Values estimated by a neural network for materials that may not exist

[ML-DFT (r2SCAN)] Zr8O3C in C2/m: shear elastic modulus = 83 GPa
[ML-DFT (r2SCAN)] Tb6ScMg22 in Fm-3m: shear elastic modulus = 24 GPa
[ML-r2SCAN+rVV10] CdMn4Te5 in P21/m: shear elastic modulus = 14 GPa
[ML-r2SCAN+rVV10] MoTlAsS in P3m1: shear elastic modulus = 28 GPa